TiSi2(001) [Cmcm]/ilmenite-type CaSnO3(0001) interface by ML-r2SCAN+rVV10 (remark: this method failed a lab check) → interface separation energy 0.62 J/m^2
PbTe(110)/LaFeO3(001) interface, lattice match 2 by ML-r2SCAN+rVV10 (remark: this method failed a lab check) → interface separation energy 0.62 J/m^2
Zr3GeO8(001)/Ti3AlC2(0001) interface by ML-r2SCAN+rVV10 (remark: this method failed a lab check) → interface separation energy 4.06 J/m^2
NaF(100)/PbBrF(001) interface by ML-r2SCAN+rVV10 (remark: this method failed a lab check) → interface separation energy 0.18 J/m^2
Al(100)/NiSi2(111) interface by ML-r2SCAN+rVV10 (remark: this method failed a lab check) → interface separation energy 1.84 J/m^2
ZnGeAs2(100)/Zn2SnO4(101) [spinel (111)] interface by ML-r2SCAN+rVV10 (remark: this method failed a lab check) → interface separation energy 1.39 J/m^2
Im-3m Li(110) on R-3m RbTbSe2(10-14), fit 2 by ML-r2SCAN+rVV10 (remark: this method failed a lab check) → interface separation energy 0.56 J/m^2
Pd(100)/AgI(110) interface by ML-r2SCAN+rVV10 (remark: this method failed a lab check) → interface separation energy 1.60 J/m^2
R-3m NaInSe2(11-20) on Fm-3m Fe3Si(110) by ML-r2SCAN+rVV10 (remark: this method failed a lab check) → interface separation energy 1.72 J/m^2
V2GaC(0001)/ZrMo2(111) interface by ML-r2SCAN+rVV10 (remark: this method failed a lab check) → interface separation energy 5.79 J/m^2
YGe3(010)/LaCuO2(01-12) interface by ML-r2SCAN+rVV10 (remark: this method failed a lab check) → interface separation energy 1.45 J/m^2
Ir2Si(001)/AlAs(110) interface, lattice match 2 by ML-r2SCAN+rVV10 (remark: this method failed a lab check) → interface separation energy 2.25 J/m^2
P-3m1 BaMg2P2(0001) on Pm-3m LaAlO3(110) by ML-r2SCAN+rVV10 (remark: this method failed a lab check) → interface separation energy 1.01 J/m^2
PtTe(0001)/AgScO2(0001) interface by ML-r2SCAN+rVV10 (remark: this method failed a lab check) → interface separation energy 1.15 J/m^2
SrS(100)/PdSe2(001) interface by ML-r2SCAN+rVV10 (remark: this method failed a lab check) → interface separation energy 0.44 J/m^2
CaO2H2(0001)/SrS(100) interface by ML-r2SCAN+rVV10 (remark: this method failed a lab check) → interface separation energy 0.50 J/m^2
Sn(101)/NdNbO4(010) [P2/c] interface by ML-r2SCAN+rVV10 (remark: this method failed a lab check) → interface separation energy 0.42 J/m^2
Ac(100)/Lu2O3(110) interface by ML-r2SCAN+rVV10 (remark: this method failed a lab check) → interface separation energy 1.38 J/m^2
Cu3VS4(110)/Sr2Sn(100) interface by ML-r2SCAN+rVV10 (remark: this method failed a lab check) → interface separation energy 1.52 J/m^2
TeO3(0001)/SrGa2Te4(110) interface, lattice match 2 by ML-r2SCAN+rVV10 (remark: this method failed a lab check) → interface separation energy 2.18 J/m^2
Fddd SrN6(011) on F-43m InP(110) by ML-r2SCAN+rVV10 (remark: this method failed a lab check) → interface separation energy 0.50 J/m^2
Cmcm YGe3(010) on I4/mmm RbAgO(100) by ML-r2SCAN+rVV10 (remark: this method failed a lab check) → interface separation energy 1.61 J/m^2
MgBr2(0001)/Ca2ZnN2(001) interface, lattice match 3 by ML-r2SCAN+rVV10 (remark: this method failed a lab check) → interface separation energy 0.25 J/m^2
Mg2NF(001)/CsO(010) interface by ML-r2SCAN+rVV10 (remark: this method failed a lab check) → interface separation energy 0.61 J/m^2